Machine-learning estimates (not simulated directly)

BaCuO6Se2 [Pmn2_1]; ML-HSE06 hybrid DFT; refraction index: 1.81
As5Ba2Ga5 [Pnma]; ML-r2SCAN and r2SCAN+rVV10; refraction index: 3.64
CrF4In [C2/c]; ML-r2SCAN and HSE06; refraction index: 1.86
O11Se2SrW2 [P-1]; ML-HSE06 hybrid DFT; refraction index: 1.91